Machine-learning estimates for materials that may not exist (not first-principles results):

We ran ML-r2SCAN on In11AuRb8 in P6_3/m, #176 and found that its shear modulus of elasticity is 7.1 GPa. When P2O3 in P21/c is calculated with ML-r2SCAN+rVV10, the shear modulus of elasticity is 13.0 GPa. We ran ML-r2SCAN+rVV10 on LaBa3As3 in R3c, #161 and found that its shear modulus of elasticity is 22.6 GPa. When NiTi3Sn4 in P1 is calculated with ML-r2SCAN, the shear modulus of elasticity is 45.8 GPa. We ran ML-r2SCAN on Co2CN3 in P2_1, #4 and found that its shear modulus of elasticity is 46.9 GPa. When SnPdHo in Pnma, #62 is calculated with ML-r2SCAN, the shear modulus of elasticity is 40.3 GPa. When Zn3AsTe2 in P1, #1 is calculated with ML-r2SCAN+rVV10, the shear modulus of elasticity is 22.6 GPa. We ran ML-r2SCAN+rVV10 on HgK2O2 in Pbcm, #57 and found that its shear modulus of elasticity is 14.6 GPa. We ran ML-r2SCAN on Pt5Pd5Re2 in Cmmm, #65 and found that its shear modulus of elasticity is 89 GPa. When Ga3Si2Sb2 in C2/m is calculated with ML-r2SCAN, the shear modulus of elasticity is 26.9 GPa. When CaSc5Au6 in Immm is calculated with ML-PBEsol, the shear modulus of elasticity is 36.7 GPa. We ran ML-r2SCAN on PdNiCo2 in P4/nmm, #129 and found that its shear modulus of elasticity is 85 GPa.